{"formula": "VNi9GeIr4Se2", "sg": "Cm", "xc": "ML-DFT (r2SCAN)", "volume magnetization μ_0M [T]": 0.136}
{"formula": "CaAu6Al", "sg": "P4/mmm", "xc": "ML-DFT (r2SCAN)", "N(E_F) [per eV per atom]": 0.341}